Sn(OH)Br (space group P21/c), 300 K; ML-DFT (r2SCAN); κ_L (isotopically pure): 1.0 W m-1 K-1